Machine-learning estimates, not calculations

Crystal & Functional & Remark & Work of separation per unit area [J/m²] \\
\hline
Pm-3m TmTl(111) on Fm-3m NdTe(100) & estimated r2SCAN+rVV10 & - & 1.24 \\
P4/n SrBr2(110) on P-3m1 MgI2(0001) & estimated r2SCAN+rVV10 & - & 0.18 \\
Fm-3m ScAs (100) with a Fd-3m YRh$_2$ (100) overlayer & estimated r2SCAN+rVV10 & - & 2.57 \\
Fd-3m ZnGa$_2$O$_4$ (100) with a Pm-3m Ti$_3$InN (100) overlayer & estimated r2SCAN+rVV10 & this method failed a lab check: work of separation & 3.97 \\
Im-3m Mo(100) on P63/mmc V2AlC(0001) & estimated r2SCAN+rVV10 & - & 4.97 \\
Pm-3m VTc (110) with a Pm-3m NbO (100) overlayer & estimated r2SCAN+rVV10 & - & 4.71 \\
P6$_3$/mmc Sc$_2$O$_2$S (0001) with a R-3m Bi (0001) overlayer & estimated r2SCAN+rVV10 & this method failed a lab check: work of separation & 0.26 \\
C2/c Ta$_2$O$_5$ (110) with a Fd-3m ZnAl$_2$O$_4$ (111) overlayer & estimated r2SCAN+rVV10 & - & 2.02 \\